{"compound": "intermetallic GaPd5Cu2", "space_group": "No. 139", "method": "ML-DFT-r2SCAN", "elastic anisotropy index Aᵁ": 2.48}